Estimates, from a fitted model

Columns: ML-estimated fundamental gap [eV]; ML-estimated compression modulus [GPa]; ML-estimated heat conductivity [W/(m K)]
ScGeTe3 0.71 32.0 1.54
K3Fe2P3 0.57 27.8 4.04
Cs0.98Rb0.02HS2O7 7.40 15.9 1.04
Cd0.98Zn0.02S 2.45 61 9.7
Rb2Sb 0.62 15.1 0.69
P21 La3Si2I3S7 3.22 34.9 0.83
ZnO0.89N0.11 2.80 137 10.5
SbTeBr 1.35 22.9 1.04
Na0.9K0.1CdAs 0.56 37.0 1.42
Al2Na9P3Se12 2.51 25.0 0.67
Al4CoS8Zn 2.51 74 2.27
AuS4Sb 1.37 22.0 2.41
In0.2Rb1.8PtI6 1.33 14.6 0.53
RbDyHgS3 3.05 36.7 0.91
As7HoZn9 0.73 68 2.05
Be2Cs2O7Si2 7.01 62 2.30
R-3m ClO2Sc 3.90 54 4.98
Gd2FeInO6 2.45 177 3.99
Cl3Nd3O6Te 3.64 92 1.47
Ga2GeSe6Sr 2.31 38.7 0.70
Ca3Nb2Se8 1.29 44.5 0.93
Sr0.25Mg0.75S2Bi6O16 3.54 59 0.99
GdO6RbSe2 4.77 35.1 1.42
Ge0.91Al0.09S 1.71 31.7 1.44
Fd-3m CsIn0.17W1.83O6 3.29 79 1.74
CsEuI3 2.67 14.0 0.66
As4Er2Mg3S16 2.35 32.6 1.42
Cl4H2NaP 4.63 11.0 1.12
I-4 In1.31Ga0.69HgSe4 1.64 35.8 0.98
LuAs0.01P0.99O4 8.49 172 8.8
Pna21 AlGeLi3O5 6.31 81 6.6
Ag2BaO4Sn 2.10 76 1.63